Pu2MgIr3 (Cmmm) by ML-r2SCAN -> R(450 nm) 50.2 %
tetragonal AgAuIr2Se4 (I-42m, No. 121) by ML-r2SCAN+rVV10 -> R(450 nm) 37.7 %
monoclinic Na3AlInCo3C2 (Cm, No. 8) by ML-r2SCAN -> R(450 nm) 41.4 %
tetragonal Sr2Pd4YGa3 (P-4m2, No. 115) by ML-r2SCAN -> R(450 nm) 44.4 %